Q: What does ML-DFT-r2SCAN give for the Y5Ir19P12(10-10) surface (P-62m, no. 189)?
A: The surface energy is 1.6 J/m².

Q: What does ML-DFT-r2SCAN give for the (211) surface of Ti12Ir3P (Fm-3)?
A: The surface energy is 2.2 J/m².

Task: estimate the ML-r²SCAN+rVV10 result for the SrSnSe2(210) surface (Fd-3m, no. 227).
Answer: surface energy 0.5 J/m²

Q: What does ML-DFT-r2SCAN give for the ordered TbGe0.25Si0.75(001) surface (Pmm2, no. 25)?
A: The surface energy is 1.0 J/m².

Task: estimate the ML-DFT-r2SCAN result for the Ti3Ni12Zn(103) surface (P4/mmm, no. 123).
Answer: surface energy 2.5 J/m²

Task: estimate the ML-DFT-r2SCAN result for the (021) surface of Ca2BeS3 (Cmce).
Answer: surface energy 0.6 J/m²

Task: estimate the ML-DFT-r2SCAN result for the (001) surface of BiTe2O4 (P-1).
Answer: surface energy 0.2 J/m²

Task: estimate the ML-r²SCAN+rVV10 result for the (211) surface of V3AlSe4 (I-42m).
Answer: surface energy 0.7 J/m²

Q: What does ML-r²SCAN+rVV10 give for the (100) surface of ZnSe (I-4)?
A: The surface energy is 0.6 J/m².

Task: estimate the ML-DFT-r2SCAN result for the Ba10Al3Ge7(0001) surface (P6_3/mcm, no. 193).
Answer: surface energy 0.5 J/m²

Task: estimate the ML-DFT-r2SCAN result for the ZrTi2C(01-18) surface (R-3m, no. 166).
Answer: surface energy 1.9 J/m²

Q: What does ML-DFT-r2SCAN give for the MgGa2SiN4(110) surface (I-42m, no. 121)?
A: The surface energy is 2.2 J/m².